Surrogate-model predictions

We ran ML-estimated HSE06 on Al substituting for Ga paired with Si substituting for O in beta-gallia and found that its binding energy of the complex for Fermi level at the host's own trapped hole's level (positive means attraction) is 0.22 eV.

When Cl on C's site next to F on C's site in 4H-SiC (P63mc) is calculated with ML-HSE06, the binding energy of the complex for neutral defects (positive means attraction) is 1.91 eV.

When Fe on Al's site next to P on Al's site in α-Al2O3 (R-3c) is calculated with ML-estimated HSE06, the binding energy of the complex for Fe_Al^{-} + P_Al^{2-} → (Fe_Al-P_Al)^{3-} (positive means attraction) is 0.24 eV.

We ran surrogate HSE06 on Cu on Zr's site next to interstitial C in monoclinic ZrO2 (P21/c) and found that its binding energy of the complex for Cu_Zr^{3-} + C_i^{4+} → (Cu_Zr-C_i)^{+} (positive means attraction) is 4.6 eV.